BeV6Cd6O22 [P21/c] by ML-HSE06 hybrid DFT => reflectance below the gap 0.106
CCrF6 [R-3] by ML-HSE06 hybrid DFT => reflectance below the gap 0.0394